# Values estimated by a neural network for possibly hypothetical materials

## CsSc2VO6 (R-3), (11-26) surface
ML-r2SCAN results
E_vac − E_VBM: 5.44 eV

## Ti (P63/mmc), dilute-limit Zr incorporation
ML-r2SCAN results
enthalpy of dissolution of the solute from its elemental form: 0.32 eV

## NaDyS2 (R-3m), (10-14) surface
ML-r²SCAN+rVV10 results
remark: 4f levels left out
E_vac − E_VBM: 5.39 eV

## PuNH (F-43m), (110) face, from the bulk band edges
ML-r2SCAN results
E_vac − E_VBM: 3.22 eV